| crystal | symmetry | functional | result |
|---|---|---|---|
| orthorhombic Sr$_{2}$SiC | Cmcm, #63 | ML-r²SCAN+rVV10 | highest plasma frequency 3.5 eV |
| orthorhombic Tb$_{3}$Mg$_{4}$Al$_{3}$Zn$_{3}$ | Cmcm, #63 | ML-r²SCAN | least unscreened plasma energy over polarisations 2.2 eV |
| Fr2Zn26Co2NiPbS31 | P-1 | ML-r²SCAN | density 4.4 g/cm³ |
| Sr2AlSn4PdAu6 | P-4m2 | ML-r²SCAN | plasmonic quality −ε1/ε2 at 633 nm 0.4 |
| cubic TiRhSb | F-43m, #216 | ML-r²SCAN | net moment 0.00 μB/atom |
| MnNb3Bi2Pd4Pt12 | P1 | ML-r²SCAN | plasmonic quality −ε1/ε2 at 633 nm 0.0 |
| Co6Sn4B | P63/mmc | ML-r²SCAN | interband ε2 (3 eV) 13 |
| KCaScCl6 | P-31c | ML-r²SCAN shifted to the HSE06 gap+SOC | refractive index at 589 nm (along c) 1.7 |
| monoclinic Al$_{3}$Cd$_{3}$Br$_{2}$ | C2/m, #12 | ML-r²SCAN+rVV10 | lowest plasmon 11 eV |
| rhombohedral Cs$_{3}$ZnH$_{5}$ | R-3, #148 | ML-r²SCAN | bulk over shear modulus 1.7 |
| P63/mmc TaS2(0001) on R-3m Ba3Nb2O8(0001) | - | ML-r²SCAN+rVV10 | interface dipole 1.3 eV |
| RuAl(110) coating on Mo$_{2}$N(101) (anti-anatase structure) | - | ML-r²SCAN+rVV10 | spacing 1.7 Å |
| orthorhombic Ca$_{14}$Ga$_{7}$Pt$_{9}$Au$_{8}$ | Pmm2, #25 | ML-r²SCAN | reflectance (450 nm) 46 % |
| tetragonal Ag$_{2}$CoGeS$_{4}$ | I-42m, #121 | ML-r²SCAN | highest longitudinal phonon frequency at gamma 383 cm-1 |
| orthorhombic TlBiP$_{2}$Se$_{6}$ | P222$_{1}$, #17 | ML-r²SCAN | r2SCAN gap without the coupling 1.7 eV |
| monoclinic Sr$_{3}$Hf$_{2}$W$_{4}$ | C2/m, #12 | ML-r²SCAN | states at Fermi level 0.7 per eV per atom |